Estimates, from a fitted model

# ML-estimated thermal conductivity λ [W m⁻¹ K⁻¹]; ML-estimated temperature of fusion [K]; ML-estimated average atomic volume [Å³ per atom]
Mo2N2O3: 6.1 1054 14.27
Fe5Tb3S12: 2.55 1438 19.50
TbSi3Pd: 19.8 1525 17.36
MnTl2Si3O8: 1.72 1209 15.26
Ga3MnBa11Sb9As2: 0.82 1342 35.4
YbGa7Cu3 (R-3c): 27.7 971 15.89
MoErO4F (Pnma, orthorhombic): 2.57 1571 14.51
GaC (C2/m, monoclinic): 19.6 1415 12.51